Estimated by a model fitted to DFT

Q: What does ML-predicted HSE give for the sodium–arsenic complex (Naᵢ–As_{Si}) in diamond cubic Si (space group Fd-3m, no. 227)?
A: The binding energy (positive if they attract) (As_Si(+1) + Na_i(+1) → As_Si–Na_i(+2)) is -0.46 eV.